a TaNi$_2$Ga/GaAs(001) stack was studied in ML-r2SCAN, where its energy per unit interface area equals 1.00 J/m2. Within ML-r2SCAN+U, BaSr$_2$Cu$_3$O$_6$ (P6/mmm, hexagonal) is found to have a heat of formation of -1.86 eV per atom. BaRh$_2$F$_8$ (C2/m, monoclinic) was studied in ML-r2SCAN, where its total (electronic + ionic) dielectric constant equals 8.1. Within ML-r2SCAN, ZnIn$_8$Ag$_6$Au$_{10}$ (Cmm2, orthorhombic) is found to have a shear modulus of 22.8 GPa. Within ML-r2SCAN, the MgV$_3$Ni$_5$Pt$_{11}$(013) surface (Imm2, orthorhombic) is found to have a surface energy γ of 2.04 J/m2. the In$_{0.3125}$Ga$_{0.6875}$As$_{0.1875}$P$_{0.8125}$–Al$_{0.125}$Ga$_{0.875}$As heterointerface, (001) orientation, at the in-plane lattice constant of GaAs was studied in ML-HSE06 with spin–orbit coupling (remark: this method failed a lab check), where its band offset CBM(Al$_{0.125}$Ga$_{0.875}$As) − CBM(In$_{0.3125}$Ga$_{0.6875}$As$_{0.1875}$P$_{0.8125}$) equals -0.09 eV. Sr$_3$HfO$_5$ (P4/nmm, tetragonal) was studied in ML-r2SCAN+rVV10, where its heat of formation equals -3.35 eV per atom. the KNaLiP$_7$(001) surface (P$\bar{1}$, triclinic) was studied in ML-r2SCAN+rVV10, where its VBM depth below vacuum equals 4.05 eV. the TiPu$_4$N$_3$(01$\bar{1}$8) surface (R$\bar{3}$m, rhombohedral) was studied in ML-r2SCAN, where its WF equals 2.63 eV. Mg3Co3C (Fd-3m) was studied in ML-PBEsol, where its estimated electronic band gap equals 0.00 eV. Within ML-DD-RSH-CAM with spin-orbit coupling, Zn3Te2Se3S4 (P21) is found to have an estimated electronic band gap of 1.96 eV. Cs$_2$Na$_6$CaZr$_3$Te$_{11}$ (C2/m, monoclinic) was studied in ML-DD-RSH-CAM with spin-orbit coupling, where its estimated electronic band gap equals 1.60 eV. Within ML-r2SCAN, the (021) surface of YHf4N6 (Cmcm) is found to have a WF of 3.36 eV. Within ML-r2SCAN, ScAsO$_3$ (Pnma, orthorhombic) (temperature: 300) is found to have a direction-averaged phonon thermal conductivity of the isotopically pure crystal at 300 K from the Boltzmann transport equation with r2SCAN of 7.0 W m⁻¹ K⁻¹. Within an ML model of the study of adsorption in HSE06+D4 (starting from r2SCAN's structures), the In$_2$SiS(110) surface (I$\bar{4}$2d, tetragonal) is found to have an energy of adsorption of fluorine from D4-corrected HSE06 of -0.77 eV. Al on Sb's site in TmPtSb (F-43m) was studied in ML-r2SCAN with HSE06 band edges (remark: further charges may be stable; 4f levels left out), where its trap level E$_t$ − E$_v$ (0/-) equals 0.04 eV. the Hf$_2$N$_2$S(0001) surface (P6$_3$/mmc, hexagonal) was studied in ML-r2SCAN, where its VBM depth below vacuum equals 6.70 eV. Pd7TeTi4 (P-1) was studied in ML-r2SCAN, where its free-carrier plasma frequency equals 2.08 eV. the NaCl-type NdS(100)/cubic ZrO$_2$(111) interface was studied in ML-r2SCAN+rVV10 (remark: this method failed a lab check), where its W$_{sep}$ equals 0.88 J/m2. a Mo$_3$Ga/GaN(0001) stack was studied in ML-r2SCAN, where its energy per unit interface area equals 2.00 J/m2. The (001) surface of BaNd2Se4 (Pnma) was studied in ML-r2SCAN+rVV10 (remark: 4f levels left out), where its VBM depth below vacuum equals 5.69 eV. CsRb$_3$K$_2$I$_6$ (C2/m, monoclinic) was studied in ML-r2SCAN and r2SCAN+rVV10, where its total (electronic + ionic) dielectric constant equals 5.23. Within ML-r2SCAN with HSE06 band edges, interstitial O in Ni3W2O9 (P21/m) (remark: further charges may be stable) is found to have a trap level E$_t$ − E$_v$ (0/-) of 2.28 eV. a crystalline Ir$_3$Ni/amorphous Al$_2$O$_3$ stack was studied in ML-r2SCAN (remark: a learned potential made the glass), where its work of adhesion W$_{ad}$ for rigid separation equals 1.26 J/m2. Within ML-r2SCAN, HfTi2NiIr2 (R3m) is found to have a ρ(300 K) of 42.4 μΩ-cm. monolayer SnS2 on CuZn(110) was studied in ML-r2SCAN+rVV10 with HSE06 band edges (remark: this method failed a lab check), where its Φ$_{Bn}$ equals 0.66 eV. Within ML-r2SCAN, AgGaZn$_2$ (Fm$\bar{3}$m, cubic) is found to have a ħω_p (r²SCAN) of 9.11 eV. MgIr$_2$Se$_4$ (Fd$\bar{3}$m, cubic) was studied in ML-r2SCAN, where its shear modulus equals 35.2 GPa. crystalline YAlN2 on amorphous ZrO2 with 2 O/nm² between them was studied in ML-r2SCAN (remark: a learned potential made the glass; this method failed a lab check), where its effective work function (EWF) equals 3.66 eV. Within ML-r2SCAN, a Re$_3$Cr/amorphous HfO$_2$ stack (remark: a learned potential made the glass; this method failed a lab check) is found to have an effective work function (EWF) of 4.05 eV. the SrAgP$_3$O$_9$(011) surface (P$\bar{1}$, triclinic) was studied in ML-r2SCAN, where its surface energy γ equals 0.45 J/m2. tantalum hafnium silicon oxide glass (Hf/(Ta+Hf+Si) = 0.17, Si/(Ta+Hf+Si) = 0.09) was studied in ML-r2SCAN+rVV10 (remark: a learned potential made the glass), where its mass density equals 7.31 g cm⁻³.